Estimates for ideal, clean interfaces

[ML-r2SCAN+rVV10] P63/mmc Ti(10-10) on Pm-3m NbO(100): work of separation = 4.4 J/m2
[ML-r2SCAN+rVV10] cubic HfB12(100)/β-Co(100) stack: work of separation = 4.73 J/m2